Values estimated by a neural network for real and hypothetical materials

Within ML-r2SCAN meta-GGA, Be3Al3SbSi2O14 (P1) is found to have a high-frequency dielectric constant ε∞ of 2.9.
CsK2AuO2 (Pnma) was studied in ML-r2SCAN meta-GGA, where its high-frequency dielectric constant ε∞ equals 3.4.